Machine-learning estimates, not calculations

P63mc BeO(10-10) on I4/mmm BaO2(110) by ML-predicted r²SCAN+rVV10 => ideal work of separation 0.84 J/m²
tetragonal ZrO2(100) with a K2HgO2(110) overlayer by ML-predicted r²SCAN+rVV10 => ideal work of separation 1.34 J/m²